Surrogate-model predictions

ML-predicted HSE06 run on 2H-MoS2 (P63/mmc), Mn on Mo's site next to interstitial H finished: association energy (neutral pair from neutral constituents, energy cost of separating the pair) = 0.96 eV
estimated HSE06 run on ZB gallium arsenide, (Si_As–Na_Ga) defect complex finished: association energy (Na_Ga⁰ + Si_As⁻ ⇌ (Na_Ga–Si_As)⁻, energy cost of separating the pair) = 0.43 eV
surrogate r²SCAN run on AlAs (F-43m), B migration by the interstitial mechanism, zinc-blende, charge 0 finished: migration barrier = 0.8 eV
ML-predicted HSE06 run on zinc-blende indium phosphide, (Ga_P–B_In) defect complex (remark: shallow levels aren't counted) finished: double donor level (+/2+) above Ev = 0.21 eV
ML-estimated HSE06 run on orthorhombic disilicon dinitride oxide (Cmc21, #36), (S_N–Cu_Si) defect complex (remark: shallow levels aren't counted) finished: acceptor level (−/0) above Ev = 1.95 eV
ML-predicted HSE06 run on monoclinic ZrO2 (P21/c), B on Zr's site next to F on O's site (remark: shallow levels aren't counted) finished: double donor level (+/2+) below Ec = 4.64 eV
ML-predicted HSE06 run on 4H-silicon carbide, (S_Si–O_C) defect complex finished: association energy (O_C⁰ + S_Si⁰ ⇌ (O_C–S_Si)⁰, energy cost of separating the pair) = 2.4 eV
ML-HSE06 run on wurtzite zinc oxide, (Li_Zn–Fe_Zn) defect complex finished: association energy (neutral pair from neutral constituents, energy cost of separating the pair) = 2.25 eV
ML-estimated HSE06 run on cubic Y2O3 (Ia-3), Mg on Y's site next to interstitial Co (remark: shallow levels aren't counted) finished: acceptor level (−/0) above Ev = 4.59 eV
estimated HSE06 run on rutile (titanium dioxide), (W_Ti–Ga_Ti) defect complex (remark: shallow levels aren't counted) finished: double acceptor level (2−/−) above Ev = 3.38 eV
ML-HSE06 run on theta-alumina, (Cu_i–Mg_Al) defect complex finished: association energy (Fermi energy at mid-gap, energy cost of separating the pair) = 0.82 eV
ML-estimated HSE06 run on w-aluminum nitride, (V_Al–As_N) defect complex (remark: shallow levels aren't counted) finished: donor level (0/+) below Ec = 3.31 eV
ML-HSE06 run on fluorite calcium fluoride, (P_F–Mg_Ca) defect complex (remark: shallow levels aren't counted) finished: donor level (0/+) below Ec = 5.47 eV
ML-predicted HSE06 run on wurtzite gallium nitride, (F_i–Ti_Ga) defect complex finished: association energy (neutral pair from neutral constituents, energy cost of separating the pair) = 3.15 eV
ML-HSE06 run on beta-Si3N4 (P63/m), Nb on Si's site next to interstitial Cr (remark: shallow levels aren't counted) finished: acceptor level (−/0) above Ev = 4.14 eV
ML-estimated r²SCAN run on zinc-blende boron nitride, diffusion of the Ge_B-V_B complex, 2- charge state finished: migration barrier = 3.62 eV
surrogate HSE06 run on low quartz (silica), (V_Si–Nb_Si) defect complex (remark: shallow levels aren't counted) finished: double acceptor level (2−/−) below Ec = 2.45 eV
surrogate HSE06 run on diamond (carbon), (Li_i–P_C) defect complex (remark: shallow levels aren't counted) finished: transition level (0/2+) above Ev = 2.85 eV
estimated HSE06 run on silicon-I, (Se_Si–Hf_Si) defect complex (remark: shallow levels aren't counted) finished: donor level (0/+) above Ev = 0.73 eV
estimated HSE06 run on monoclinic gallium oxide, (Ti_Ga–Ta_Ga) defect complex finished: association energy (Ta_Ga⁺ + Ti_Ga⁺ ⇌ (Ta_Ga–Ti_Ga)²⁺, energy cost of separating the pair) = -0.11 eV
ML-predicted HSE06 run on HfO2 (Pca21), C on O's site next to Lu on Hf's site finished: association energy (neutral pair from neutral constituents, energy cost of separating the pair) = 2.88 eV
ML-HSE06 run on bixbyite In2O3 (Ia-3), O on In's site next to interstitial C finished: association energy (O_In⁻ + C_i²⁺ ⇌ (O_In–C_i)⁺, energy cost of separating the pair) = 4.6 eV
estimated HSE06 run on zinc-blende gallium phosphide, (P_i–C_Ga) defect complex (remark: shallow levels aren't counted) finished: acceptor level (−/0) above Ev = 1.87 eV
estimated HSE06 run on zinc-blende Si0.5Ge0.5 (F-43m, #216), (Ge_i–Mg_Si) defect complex, an ordered alloy finished: association energy (Fermi energy at the conduction band edge, energy cost of separating the pair) = 0.61 eV